Task: estimate the ML-r²SCAN+U result for Al4In4Co6PtO24 (space group P-1).
Answer: shear elastic modulus 109 GPa

Task: estimate the ML model of a dielectric-dependent hybrid + SOC result for the KNbO3/Sr0.5Pb0.5Zr0.5Ti0.5O3 heterojunction, strained to K0.5Ag0.5TaO3 (001) (remark: this method failed a lab check).
Answer: conduction band offset Ec(Sr0.5Pb0.5Zr0.5Ti0.5O3) − Ec(KNbO3) 1.4 eV

Task: estimate the ML-r2SCAN result for amorphous SiO2/HfO2 with an oxide layer of 75% Li and 25% Te (remark: a learned potential made the glass; this method failed a lab check; the HfO2 is largely crystalline).
Answer: Vt shift -0.94 V

Q: What does ML-r²SCAN with hybrid band edges give for a TaLuO4/SiGe gate stack (remark: a learned potential made the glass; this method failed a lab check)?
A: The conduction-edge offset (TaLuO4 relative to SiGe) is 1.7 eV.